Estimates, from a fitted model

Columns: ML-estimated bulk modulus [gigapascals]; ML-estimated elastic modulus [gigapascals]
B5Br8 | 9.4 14.0
Na2Ni2BSb3 | 47.5 56
K4IrSe4 | 19.1 25.4
YbRu4Sb12 | 100 128
CaZn2Sn2 | 53 58
HfGd2 | 49.2 70
Pd5NP | 173 112
Sr(FeSn3)4 | 77 98
EuBr6 | 10.7 13.7
Nb3Sn0.855In0.045 | 162 112
NiN | 200 239
Tb5Ti5O17 | 203 264
EuBiAs2O8 | 97 108
Dy0.75Er0.25P | 97 150
HIr | 262 234
LiCaF3 | 75 106
Al2Sn2O7 | 219 282
Ho3TeNbO9 | 126 145
Ta3S4 | 112 148
La2SiIrO6 | 172 155
Rb3N (P63/mmc) | 10.6 9.3
tungsten pentoxide | 205 276
V0.8004Ni0.0696CoSb | 131 165
CaLaBO4 | 109 116